Rough figures, taken from calculations and perturbed at random

Q: What does approximate HSE06 give for interstitial lithium beside lanthanum in place of one hafnium atom in monoclinic HfO2 [P21/c] (remark: some electrons of La_Hf–Li_i(-2) may be the host's own; some electrons of Li_i(-1) may be the host's own)?
A: The binding energy (positive if they attract) (La_Hf(-1) + Li_i(-1) → La_Hf–Li_i(-2)) is -0.04 eV.

Q: What does approximate HSE06 give for the N_O-Y_Hf pair in HfZrO4 [Pc] (an ordered alloy) (remark: the host may rearrange around N_O–Y_Hf(+4); N_O–Y_Hf(+4) may not be converged; the host may rearrange around N_O(+5); N_O(+5) may not be converged)?
A: The pair binding energy at total charge +4 is 1.18 eV.

Task: estimate the approximate HSE06 result for the O interstitial paired with Sb occupying one Si site at nearest-neighbour distance in silicon.
Answer: neutral-state association energy -0.23 eV

Q: What does approximate HSE06 give for a complex of F substituting for O and Si on the Ga sublattice at nearest-neighbour separation in beta-Ga2O3 [C2/m]?
A: The binding energy for E_F pinned at the conduction band's bottom is -0.6 eV.

Task: estimate the approximate HSE06 result for migration of interstitial Fe in YF3 [Pnma] (orthorhombic, charge 0, unpaired electrons: 2) (remark: The lowest form's or the saddle's largest moves, in the smaller cell and then in HSE06, add up to over 0.8 Å, so HSE06's value is less sure).
Answer: migration energy (along [0 1 0]) 0.58 eV

Q: What does approximate HSE06 give for a carbon atom at an interstitial site in 4H-SiC?
A: The transition level above valence band (+2/+1) is 1.23 eV.

Task: estimate the approximate HSE06 result for a complex of Ca in place of one Al atom and interstitial H in sapphire (Al2O3).
Answer: 0/-2 thermodynamic level below the CBM 2.21 eV

Task: estimate the approximate HSE06 result for substitutional Y on the Zr site and Sr occupying one Zr site on neighbouring sites in monoclinic ZrO2.
Answer: binding energy when E_F lies at mid-gap -0.55 eV

Task: estimate the approximate HSE06 result for one F atom in place of a host O atom with the Sc monovacancy as its nearest neighbour in bixbyite Sc2O3 (remark: the host may rearrange around F_O–v_Sc(+1)).
Answer: ε(+1/-2) − E_V 1.83 eV

Task: estimate the approximate HSE06 result for mobile interstitial Br in charge state +1 in zinc-blende GaSb (remark: The final single points moved r2SCAN's barrier by -0.14 eV, so it depends on the k-points, or on which electronic state a run finds).
Answer: migration enthalpy (in all three dimensions) 1.17 eV

Task: estimate the approximate HSE06 result for Al on Si's site next to Sn on Si's site in α-quartz SiO2 [P3221].
Answer: energy of the +1/0 transition above the valence band top -0.07 eV

Task: estimate the approximate HSE06 result for the N-on-O substitution and interstitial F on neighbouring sites in bixbyite In2O3 (remark: N_O–F_i(+3) can rearrange into a lower defect; N_O–F_i(+3) is lower with its parts further apart; N_O–F_i(+1) can rearrange into a lower defect; the host may rearrange around N_O–F_i(+1); N_O–F_i can rearrange into a lower defect).
Answer: E(+3/+1) − E_VBM 1.44 eV

Task: estimate the approximate HSE06 result for the nearest-neighbour configuration of Mg substituting for Ga and substitutional Mg on the Ga site in alpha-GaN.
Answer: binding energy, neutral complex from neutral partners -0.02 eV

Task: estimate the approximate r2SCAN result for Re substituting Mo and migrating via a Mo vacancy in Mo (bcc).
Answer: migration barrier (in all three dimensions) 2.16 eV

Q: What does approximate HSE06 give for Al at a Ge site next to a N_O substitution in rutile GeO2?
A: The binding energy (positive if they attract) (Fermi level at mid-gap) is -0.46 eV.

Q: What does approximate HSE06 give for Al on Zn's site next to a vacancy of In in InGaZnO4 [P2/m] (an ordered alloy) (remark: Al_Zn–v_In(+1) can rearrange into a lower defect; the host may rearrange around Al_Zn–v_In(+1); Al_Zn–v_In can rearrange into a lower defect; the host may rearrange around v_In(0))?
A: The binding energy associated with Al_Zn(+1) + v_In(0) → Al_Zn–v_In(+1) is 0.43 eV.

Task: estimate the approximate HSE06 result for the Si_Hf-V_Hf complex in hafnon (HfSiO4).
Answer: complex binding energy for total charge -1 2.59 eV

Task: estimate the approximate HSE06 result for B on C's site next to B on C's site in cubic diamond (C).
Answer: complex binding energy with E_F at the valence band's top 1.17 eV

Q: What does approximate HSE06 give for a vacancy of Si next to interstitial F in SiGe, ordered as zinc blende (the real alloy is random) (remark: v_Si–F_i(0) can rearrange into a lower defect; F_i can rearrange into a lower defect)?
A: The binding energy (positive if they attract) (Fermi level at mid-gap) is 0.96 eV.

Task: estimate the approximate HSE06 result for Mg on the B sublattice adjacent to a vacant B site in bulk hexagonal BN (remark: Mg_B–v_B(-1) has rearranged away from the named sites; Mg_B–v_B(-2) may not be converged; Mg_B–v_B can rearrange into a lower defect).
Answer: -1/-2 thermodynamic level (from VBM) 2.63 eV

Task: estimate the approximate HSE06 result for As on Ge's site next to S on Ge's site in diamond-cubic Ge [Fd-3m] (remark: at or just beyond a band edge in HSE06).
Answer: ε(+1/-1) referenced to the valence band edge 1.18 eV

Task: estimate the approximate r2SCAN result for Cu(i) [+1] in InGaAs2 [P-4m2] (ordered zinc-blende) (remark: The lowest form's or the saddle's largest moves, in the smaller cell and then in HSE06, add up to over 0.8 Å, so HSE06's value is less sure).
Answer: migration enthalpy (within the (0 0 1) plane) 0.87 eV